Rough figures, taken from calculations and perturbed at random.

Checked the approximate r2SCAN+rVV10 W_ad (unrelaxed) for ML MoS2/ZrSiTe and got about 0.4 J/m^2.
The approximate r2SCAN+rVV10 functional places the W_ad (unrelaxed) for monolayer WS2 on NiSi2(111) at about 0.47 J/m^2.
Note on monolayer SnSe2 on Ru(0001) (remark: the sheet didn't stay whole): W_ad (unrelaxed) with approximate r2SCAN+rVV10 is about 5.66 J/m^2.
Approximate r2SCAN W_sep (unrelaxed) for the interface between Ta3Fe and a-SiO2 (remark: a learned potential made the glass): 2.50 J/m^2.
Method: approximate r2SCAN; property: W_sep (unrelaxed); structure: the interface between crystalline PdRu and a-ZrO2 (remark: a learned potential made the glass); value: 1.29 J/m^2.
Result for ML SnSe2/PdTe2, approximate r2SCAN+rVV10 level, W_ad (unrelaxed): about 0.88 J/m^2.
Question: For ML arsenene/HfSiS, what is the W_ad (unrelaxed) in approximate r2SCAN+rVV10? Answer: about 0.38 J/m^2.
Evaluating the W_ad (unrelaxed) for ML α-In2Se3 (octahedral In down)/Pt3Sn(111) with approximate r2SCAN+rVV10 gives 0.62 J/m^2.
